Estimates only: a machine-learned model predicted what each named method would give, and no value below is a calculation or measurement. Some random noise has been added.

Within the ML-estimated HSE06 hybrid DFT approximation, the binding energy (positive if they attract) (between neutral defects) for an iron interstitial defect neighboring a carbon interstitial defect in SeZn takes the value 4.0 eV.
If ML-estimated r2SCAN meta-GGA is used for interstitial Cr at the junction of a-Ca₀.₈Ge₀.₂O₁.₂ and SiGe (001) (remark: an idealized interface; a learned potential made the glass), the resulting segregation energy (final minus initial energy as the dopant leaves the semiconductor interior for the best interface site) is -1.52 eV.
The table lists the ML-estimated r2SCAN meta-GGA separation energy per unit area (after relaxation, impurity kept on the side that minimizes the energy) for a film of Ni (001) on O-terminated PtCoO₂ (0001) (delafossite type) with H at a coverage of 0.38 ML at the interface (remark: not checked against measurements) as 1.8 J/m^2.
When Pt (001) in contact with LiNbO₃ (11-20) (lithium niobate type) across an interface containing O at an areal density of 9.8 nm^-2 (remark: this method failed a lab check: a work of adhesion's change between two substrates) is treated with ML-estimated r2SCAN+rVV10, the relaxed adhesion energy (work per area to split the interface, minimized over which surface keeps the impurity) is 0.9 J/m^2.
ML-estimated r2SCAN meta-GGA puts the relaxed work of separation (cost per unit area of detaching the film, with the impurity on the more favourable face) for a layer of In (101) on a substrate of Mo₂N (100) (anti-anatase type) with 6.0 atoms/nm² of Mn sandwiched between them (remark: not checked against measurements) at about 2.20 J/m^2.
Next is interstitial Al attached to a vacancy decorated with four Al on adjacent substitutional sites in diamond cubic silicon (remark: all defects neutral), where ML-estimated HSE06 hybrid DFT puts the interstitial trapping energy at 2.2 eV.
The entry for interstitial Al at the interface between a-La₂O₃ and Ge (001) (remark: an idealized interface; a learned potential made the glass) records the ML-estimated r2SCAN meta-GGA interfacial dopant segregation energy as -5.7 eV.
The table lists the ML-estimated r2SCAN meta-GGA relaxed work of separation (cost per unit area of detaching the film, with the impurity on the more favourable face) for the Mo (110)/Mo-terminated SrMoO₃ (001) (cubic perovskite type) junction incorporating 0.44 ML of Cl (remark: not checked against measurements) as 0.2 J/m^2.
For the interstitial-to-cluster binding energy of a cluster of one Ge substituted next to a vacancy in diamond cubic Si (Fd-3m) after capturing a single S interstitial (remark: all defects neutral), ML-estimated HSE06 hybrid DFT yields 5.0 eV.
In the ML-estimated HSE06 hybrid DFT description of a pair made of a Sr-on-Ge substitution and an interstitial vanadium atom in rutile GeO<sub>2</sub>, the binding energy (positive if they attract) (between neutral defects) is about 6.3 eV.
Q: What is the ML-estimated r2SCAN+rVV10 interfacial work of separation for Ni (111)/SrMoO₄ (001) (scheelite type) with 8.6e14 B atoms per square centimetre between film and substrate (remark: this method failed a lab check: a work of adhesion's change between two substrates)? A: 1.3 J/m^2.
For Ga on Ge's site next to interstitial Pt in zinc-blende SiGe (F-43m, an ordered alloy), we find the ML-estimated HSE06 hybrid DFT binding energy E_b (neutral pair from neutral constituents, energy cost of separating the pair) to be 0.94 eV.
The entry for the Mo interstitial bound to a dopant-vacancy complex of composition Mg2V in Si records the ML-estimated HSE06 hybrid DFT interstitial trapping energy (energy before capture minus energy after, neutral charge states throughout) as 2.10 eV.
We report the ML-estimated r2SCAN meta-GGA relaxed work of adhesion for LaGaO₃ (010) (orthorhombic perovskite type) covered first with 11.6 atoms/nm² of S and then with Au (111) (remark: not checked against measurements) as 0.2 J/m^2.
For the binding energy (positive if they attract) (between neutral defects) for a Fe interstitial paired with Bi replacing W (Fe<sub>i</sub>–Bi<sub>W</sub>) in 2H-tungsten diselenide, the ML-estimated HSE06 hybrid DFT value is 1.7 eV.
